Machine-learning estimates, not calculations

formula	symmetry	case	method	remark	result
GaN	P63mc	migration of interstitial Ru, wurtzite, charge +1	ML-r2SCAN	-	kinetic barrier to long-range diffusion 1.24 eV
α-Al2O3	-	1NN complex of As substituting for Al with S on the O sublattice	ML-estimated HSE06	shallow levels aren't counted	(-2/-3) level measured from the valence band maximum 7.88 eV
α-quartz SiO2	-	first-neighbour pair formed by the Br_O substitutional defect and Ag on the Si sublattice	estimated HSE06	shallow levels aren't counted	position of the 0/-1 level above the VBM 2.92 eV
wurtzite AlN	-	Ti_Al substitutional defect paired with an extra H atom between lattice sites at nearest-neighbour distance	estimated HSE06	shallow levels aren't counted	transition level above valence band (0/-1) 4.36 eV